Output of a DFT surrogate for real and hypothetical materials (not simulated directly):

crystal	symmetry	theory	refractive index at 589 nm (across c)
Rb2BiIrF8	No. 123	ML-r2SCAN shifted to the HSE06 gap	1.65